Predictions of a model fitted to DFT for real and hypothetical materials (not calculations)

Calculations on amorphous Hf0.7Sn0.3O2 on GaN with ML-r2SCAN with hybrid band edges (remark: a learned potential made the glass; this method failed a lab check) yield an electron injection barrier of 0.61 eV.
With ML-r2SCAN with hybrid band edges, we obtain for amorphous Hf2Tb2O7 on monolayer WS2 (remark: a learned potential made the glass; this method failed a lab check; 4f levels left out) an electron injection barrier of 2.76 eV.
Calculations on a Sc₀.₇Mg₀.₃S₀.₈₂N₀.₃₅ gate dielectric on 1L WS₂ with ML-r2SCAN with hybrid band edges (remark: a learned potential made the glass; this method failed a lab check) yield an electron injection barrier of 1.49 eV.
Calculations on amorphous Ti0.8Ba0.2O1.54N0.17 on 4H-SiC with ML-r2SCAN with hybrid band edges (remark: a learned potential made the glass; this method failed a lab check) yield an electron injection barrier of -0.39 eV.
Calculations on amorphous Y0.5Ga0.5O0.33N0.78 on 4H-SiC with ML-r2SCAN with hybrid band edges (remark: a learned potential made the glass; this method failed a lab check) yield an electron injection barrier of -0.63 eV.
Calculations on an As₀.₈Y₀.₂O₂.₃ gate dielectric on InP with ML-r2SCAN with hybrid band edges (remark: a learned potential made the glass; this method failed a lab check) yield an electron injection barrier of 1.96 eV.
Calculations on amorphous Zr0.6Ca0.4O1.6 on 4H-SiC with ML-r2SCAN with hybrid band edges (remark: a learned potential made the glass; this method failed a lab check) yield an electron injection barrier of 0.25 eV.
Calculations on a LaP₀.₁₄O₁.₂₉ gate dielectric on GaN with ML-r2SCAN with hybrid band edges (remark: a learned potential made the glass; this method failed a lab check) yield an electron injection barrier of 1.46 eV.
Calculations on a Hf₀.₁Ti₀.₉O₂ gate dielectric on GaN with ML-r2SCAN with hybrid band edges (remark: a learned potential made the glass; this method failed a lab check) yield an electron injection barrier of 0.65 eV.
Calculations on a SnN₀.₈O₀.₈ gate dielectric on SiGe with ML-r2SCAN with hybrid band edges (remark: a learned potential made the glass; this method failed a lab check) yield an electron injection barrier of -0.46 eV.
With ML-r2SCAN with hybrid band edges, after melting in r2SCAN, we obtain for a Sn₀.₄Zr₀.₆O₂ gate dielectric on GaAs (remark: this method failed a lab check) an electron injection barrier of 0.47 eV.
Calculations on a Ta₀.₉Al₀.₁O₁.₇₅N₀.₄₄ gate dielectric on 1L WSe₂ with ML-r2SCAN with hybrid band edges (remark: a learned potential made the glass; this method failed a lab check) yield an electron injection barrier of 0.09 eV.